The following values are all machine-learning estimates of the named functional's results, rather than calculations or measurements. Some random noise has been added.

Note that the ML-predicted r²SCAN interface segregation energy for one Sb atom in place of a host Si atom at the plane of contact between Re and Si(111) (remark: an idealized interface) is 0.3 eV.
The entry for substitutional Mg sitting between the GdSi2 film and the Ge(001) surface (remark: an idealized interface) records the ML-predicted r²SCAN segregation energy per dopant atom as -1.3 eV.
Result for one Cu atom in an interstitial position at the interface of BaGe6 on Si(110) (remark: an idealized interface), ML-predicted r²SCAN level, bulk-to-interface transfer energy (dopant energy at the best interface site minus that in the semiconductor): about -1.36 eV.
For an interstitial Ti atom where Mo2C meets SiGe(001) (remark: an idealized interface), ML-predicted r²SCAN gives the solute segregation energy (energy with the dopant at its preferred interface site less that with it in the semiconductor) as -2.85 eV.
The short answer is that the ML-predicted r²SCAN bulk-to-interface transfer energy (dopant energy at the best interface site minus that in the semiconductor) for an interface between YGa6 (relaxed from COD 1523759) and SiGe(110) containing a single Bi atom replacing Si (remark: an idealized interface) is -0.9 eV.
The ML-predicted r²SCAN result for the best-site segregation energy (interface minus semiconductor interior) of Sb occupying one Si site at the Si(110) face beneath a layer of Mo3Si (A15) (remark: an idealized interface) is -1.2 eV.
Modelling TaSi2 on Ge(111) with an interstitial Zn atom at the interface (remark: an idealized interface) with ML-predicted r²SCAN, one finds that the interface segregation energy (referenced to the dopant inside the semiconductor, negative if the best interface site attracts it) is -1.4 eV.
The ML-predicted r²SCAN functional places the segregation energy (negative when the best interface site is more stable than a site inside the semiconductor) for the NiGe/Ge(111) interface with one Ga atom in place of a host Ge atom (remark: an idealized interface) at -0.59 eV.
Entry for Ta2AlC (MAX phase) on Si(111) with the Ga-on-Si substitution at the interface (remark: an idealized interface): ML-predicted r²SCAN solute segregation energy (energy with the dopant at its preferred interface site less that with it in the semiconductor) = about -0.7 eV.
The ML-predicted r²SCAN number for the bulk-to-interface transfer energy (dopant energy at the best interface site minus that in the semiconductor) of substitutional Bi on the Si site sitting between the EuSi2 film and the Si(001) surface (remark: an idealized interface) is -1.6 eV.
Here the interfacial segregation energy for an extra Cu atom between lattice sites at the plane of contact between Hf and Si(001) (remark: an idealized interface) is given by ML-predicted r²SCAN as -2.0 eV.
Property: dopant segregation energy; system: a single Ni interstitial sitting between the CaGe film and the Ge(110) surface (remark: an idealized interface); ML-predicted r²SCAN value: -0.9 eV.
Property: best-site segregation energy; system: one C atom in an interstitial position placed at the Re-on-Si(111) interface (remark: an idealized interface); ML-predicted r²SCAN value: -2.0 eV.
Here the interfacial dopant segregation energy for an interstitial Pd atom at the junction of V3Ge (relaxed from COD 1538974) and Si(110) (remark: an idealized interface) is given by ML-predicted r²SCAN as -1.8 eV.
Applied to B occupying one Si site at the interface of BaGe6 (relaxed from COD 4341768) on Si(110) (remark: an idealized interface), ML-predicted r²SCAN gives the interface segregation energy (lowest-energy interface site minus semiconductor bulk site) as about -0.5 eV.
The predicted solute segregation energy (energy with the dopant at its preferred interface site less that with it in the semiconductor) for In on a host lattice site at the junction of Hf and Si(110) (remark: an idealized interface), using ML-predicted r²SCAN, is -1.87 eV.
